| crystal | space group | case | method | remark | result |
|---|---|---|---|---|---|
| monoclinic Nb₃GaN₆ | Cm | - | ML-r²SCAN | - | E_form -0.9 eV/atom |
| hexagonal Ni₃Cs₂S₄ | P6₃/mmc | Ba_Cs center | ML-HSE06 | further charges may be stable | (+/0) CTL above the VBM 1.4 eV |
| Cu(111) coating on Ti-terminated 211 MAX-type Ti₂AlC(0001) | - | - | ML-r²SCAN+rVV10 | this method failed a lab check | ideal work of separation 4.3 J/m^2 |
| amorphous 81HfO₂-19ZrO₂ (mol%) | - | - | ML-r²SCAN with HSE06's shift | a learned potential made the glass; this method failed a lab check | estimated Tauc gap 5.3 eV |
| monoclinic WScN₃ | Pm | - | ML-r²SCAN | without LO-TO splitting | top zone-centre optical mode 938 cm⁻¹ |
| amorphous Al51Si28Ge21 oxide | - | - | ML-r²SCAN+rVV10 | a learned potential made the glass | elastic modulus (E) 95 GPa |
| NbIr on an amorphous ZrO₂ substrate, with 4.5 interfacial O atoms per nm² | - | - | ML-r²SCAN | a learned potential made the glass | work of separation W_sep without relaxation 4.0 J/m^2 |
| tetragonal OsSr₃O₇ | P4/mbm | (110) facet | ML-r²SCAN | - | surface energy 0.7 J/m^2 |
| monoclinic Ga₂Cu₂Se₃S | C2 | for T = 300 K | ML-r²SCAN | - | isotopically pure lattice thermal conductivity 7 W/(m K) |
| β-Al₀.₅In₀.₂₅Ga₁.₂₅O₃/β-AlInₓGa₁₋ₓO₃ (x = 0.25) interface on β-Al₀.₇₅Ga₁.₂₅O₃(001) | - | - | an ML model of a dielectric-dependent hybrid + SOC | this method failed a lab check | conduction-band offset (β-AlIn₀.₂₅Ga₀.₇₅O₃ minus β-Al₀.₅In₀.₂₅Ga₁.₂₅O₃) 0.4 eV |
| triclinic Ru₃Ce₄O₁₂ | P-1 | - | ML-HSE06 | - | estimated band gap E_g 0.8 eV |
| monolayer HfS2 on Mo(111) | - | - | ML-r²SCAN+rVV10 | - | ideal work of separation (unrelaxed) 2.2 J/m^2 |
| W₃Ti on an amorphous HfO₂ substrate | - | - | ML-r²SCAN | a learned potential made the glass; this method failed a lab check | WF_eff 3.7 eV |
| orthorhombic Zn₃Ag₄Rh | Immm | - | ML-r²SCAN | - | plasma frequency 5.7 eV |
| amorphous Al50Si35La15 oxide | - | - | ML-r²SCAN | a learned potential made the glass | estimated E_g including tail states 4.3 eV |
| tetragonal BiIr₂TaScTe | I-4 | - | ML-r²SCAN | - | incompressibility 148 GPa |
| monoclinic magnesium pyrophosphate | C2/m | N_O center | ML-r²SCAN with HSE06 band edges | further charges may be stable | acceptor ionization energy (0/-) 2.4 eV |
| monoclinic YBi₂Na₃S₆ | C2/m | - | ML-r²SCAN | - | electron band mass 0.6 m0 |
| cubic In₂MgCa | Fm-3m | - | ML-r²SCAN | - | plasma frequency 6.7 eV |
| Be₅Au contact on GaN(10-10) | - | - | ML-r²SCAN | - | interface energy per unit area -0.1 J/m^2 |
| rhombohedral K₂SiSe₃O₁₂ | R-3m | - | ML-r²SCAN | - | m_h 4 m0 |
| rhombohedral InSc₂CuS₄ | R3m | V_Cu[0] center, Cu-rich regime | ML-r²SCAN+rVV10 | - | energy of formation 0.2 eV |
| orthorhombic Rh₂Y₇Te₂ | Imm2 | - | ML-r²SCAN | - | plasma frequency 1.6 eV |
| orthorhombic PO₂H | P2₁2₁2₁ | (100) facet | ML-r²SCAN+rVV10 | - | VBM depth below vacuum 7.4 eV |
| monolayer SnO on Rh(100) | - | - | ML-r²SCAN+rVV10 with HSE06 band edges | this method failed a lab check | barrier height Φ_Bn 2.1 eV |
| crystalline NbAlN₂ on an amorphous ZrO₂ substrate | - | - | ML-r²SCAN | a learned potential made the glass; this method failed a lab check | WF_eff 3.8 eV |
| tetragonal CdNa₃Br₅ | P4₁ | - | ML-HSE06 | - | estimated band gap E_g 4.2 eV |
| cubic Cu₃Y₃Sb₄ | I-43d | Si_Sb center | ML-r²SCAN with HSE06 band edges | further charges may be stable | acceptor ionization energy (0/-) 0.0 eV |
| monoclinic BGSe | Pc | - | ML-r²SCAN+rVV10 | - | m_h 1.4 m0 |
| tetragonal W₂Rb₃K₃F₁₄ | P4/mbm | - | ML-HSE06 | - | estimated band gap E_g 2.1 eV |
| orthorhombic Sc₂Li₄O₅ | Cmmm | - | ML-r²SCAN | - | E_form -2.9 eV/atom |
| NaTaO₃/KTaₓNb₁₋ₓO₃ (x = 0.5) interface on SrGeO₃(001) | - | - | an ML model of a dielectric-dependent hybrid + SOC | this method failed a lab check | conduction-band offset (KTa₀.₅Nb₀.₅O₃ minus NaTaO₃) -0.9 eV |